crystal & space group & case & method & remark & result \\
\hline
interface between TaAl3 and β-Ga2O3(100) & - & - & ML-r²SCAN with HSE06 band edges & this method failed a lab check & φBn -0.03 eV \\
MnH2 & I-42d, #122 & - & ML-HSE06 & - & predicted Eg 2.93 eV \\
NaSbO3/CaHf0.5Ti0.5O3 on SrZr0.5Ti0.5O3(001) & - & - & an ML model of a dielectric-dependent hybrid with spin–orbit coupling & this method failed a lab check & conduction band offset ΔEc (positive if lower in NaSbO3) 2.44 eV \\
AlAs/GaP0.9375As0.0625 heterostructure (substrate: GaAs(001)) & - & - & ML-HSE06 with spin–orbit coupling & this method failed a lab check & conduction band offset ΔEc (positive if lower in AlAs) -0.05 eV \\
K2BaBe2H8 & R-3m, #166 & - & ML-HSE06 & - & electronic part of the relative permittivity (εel) 2.91 \\
Nb3Pb on O-terminated diamond(001) & - & - & ML-r2SCAN & - & interfacial energy per unit area (γ_int) -3.93 J/m2 \\
Li2ZrGeSe4 & P3c1, #158 & - & ML-r2SCAN & - & hole effective mass 0.49 m₀ \\
LaZnSi3 & I4mm, #107 & - & ML-r2SCAN & - & predicted Eg 0.00 eV \\
Pb(100)–1L-MoSSe (S side down) interface & - & - & ML-r²SCAN+rVV10 with HSE06 band edges & this method failed a lab check & φBn 0.27 eV \\
Mg3WN4 & Pmn21 & W on Mg's site & ML-r²SCAN with HSE06 band edges & further charges may be stable & (1+/0) donor level above the valence band 3.25 eV \\
amorphous B35P32Ge27Ti6 oxide & - & - & ML-r²SCAN+rVV10 & a learned potential made the glass & formation energy E_f -2.27 eV atom⁻¹ \\
Sr0.4Mg0.6O–1L-MoTe2 interface & - & - & ML-r²SCAN with hybrid band edges & a learned potential made the glass; this method failed a lab check & conduction band offset (Mg0.6Sr0.4O1 minus MoTe2) 2.78 eV \\
CsKGeS2 & C2/m, #12 & - & ML-r2SCAN & - & B0 17.1 GPa \\
β-In0.5Al1.5O3/β-Al1.25In0.25Ga0.5O3 heterostructure (substrate: β-Ga2O3(010)) & - & - & an ML model of a dielectric-dependent hybrid with spin–orbit coupling & this method failed a lab check & conduction band offset ΔEc (positive if lower in β-Al1.5In0.5O3) -0.06 eV \\
Ti6Fe4Ge7B & Pm, #6 & - & ML-r2SCAN & - & predicted Eg 0.00 eV \\
Li2NpPuN4 & I-4m2, #119 & (103) surface, from the bulk band edges & ML-r2SCAN & - & ionisation energy 3.44 eV \\
Mo3P2S2 & R3m, #160 & - & ML-r²SCAN+D4 & - & formation energy from the elements -0.70 eV atom⁻¹ \\
Hf2RhIr & Cmcm & - & ML-r2SCAN & - & B0 196 GPa \\
DyZr9GaO15 & Pnma, #62 & (010) surface & ML-r²SCAN+U & 4f levels left out & ionisation energy 3.87 eV \\
ordered Ba0.5Ca1.5Lu4MoO11 & Pmc2_1, #26 & - & ML-r2SCAN & - & B0 144 GPa \\
cubic LaMg2(111)/scheelite ZrGeO4(112) interface & - & - & ML-r²SCAN+rVV10 & this method failed a lab check & interface separation energy 3.06 J/m2 \\
CoSi2(111)–1L-BiOCl interface & - & - & ML-r²SCAN+rVV10 with HSE06 band edges & this method failed a lab check & φBn 0.24 eV \\
Co5Al3Ge2 & R-3m & - & ML-r2SCAN & - & B0 188 GPa \\
orthorhombic LaAsTe(100) covered by tetragonal BaSrTi2O6(100) [perovskite (110)], lattice match 2 & - & - & ML-r²SCAN+rVV10 with HSE06 band edges & - & valence band offset ΔEv (positive if lower in LaAsTe) -3.39 eV \\
cubic Si(100)/orthorhombic Pd3S(110) interface & - & - & ML-r²SCAN+rVV10 & this method failed a lab check & interface separation energy 3.18 J/m2 \\
a-Ba15S39Sb33Te13 & - & - & ML-r²SCAN+rVV10 & a learned potential made the glass & Young modulus 22.7 GPa \\
Sc2Tc3Ga & I-43m, #217 & - & ML-optB86b-vdW & - & predicted Eg 0.00 eV \\
Cu2B6P3H4S2N & P2_1/c, #14 & - & ML-HSE06 & - & predicted Eg 2.50 eV \\
trigonal SnSe2(0001) covered by high-temperature BaGeO3(001) & - & - & ML-r²SCAN+rVV10 with HSE06 band edges & - & valence band offset ΔEv (positive if lower in SnSe2) -0.48 eV \\
P63/mmc Ti(0001) on Pnma Ca2SiO4(010) & - & - & ML-r²SCAN+rVV10 with HSE06 band edges & this method failed a lab check & φBn 1.09 eV \\
Li2Pd & P6/mmm, #191 & (11-20) surface & ML-r2SCAN & - & workfunction 3.12 eV \\
B9Fe15Ta9W67 metallic glass & - & - & ML-r2SCAN & a learned potential made the glass & mass per unit volume 16.52 g/cm3 \\